Surrogate-model predictions

Formula & Theory & Remark & Work of separation [J m⁻²] \\
\hline
cobalt aluminate (111) covered by SrHg(111) & ML-r²SCAN+rVV10 & this method failed a lab check: work of separation & 2.3 \\
titanium trialuminide (112) covered by TbZn(100) & ML-r²SCAN+rVV10 & - & 2.7 \\
Fm-3m CaO(100) on P4/nmm CaHBr(001) & ML-r²SCAN+rVV10 & - & 0.3 \\
R-3c LaCuO3(01-12) on Cmce CoGe2(111) & ML-r²SCAN+rVV10 & - & 3.1 \\
molybdenum(110) on wolframite-structured indium tantalate (−111) & ML-r²SCAN+rVV10 & this method failed a lab check: a work of adhesion's change between two substrates & 2 \\
P42/mnm TiO2(100) on Cmcm BaZnOS(110) & ML-r²SCAN+rVV10 & - & 1.2 \\
Im-3m W(110) on Cmcm YSi(010) & ML-r²SCAN+rVV10 & - & 2.7 \\
F-43m BeTe(111)B on C2/m BiSe2(10-1) & ML-r²SCAN+rVV10 & - & 0.7 \\